formula	method	remark	static dielectric constant
Ti0.48La0.39Sr0.13O1.675 glass	ML-r²SCAN	a learned potential made the glass	22.3
amorphous Al56Ni44 oxide	ML-r²SCAN	a learned potential made the glass	10.0